Estimated by a model fitted to DFT

Sr on Si's site next to interstitial Li in alpha-quartz SiO2 (P3221) was studied in ML-predicted HSE06 hybrid DFT, where its E_bind (energy released on pairing) for (Sr_Si–Li_i)^× from Sr_Si′ + Li_i^• equals 2.01 eV.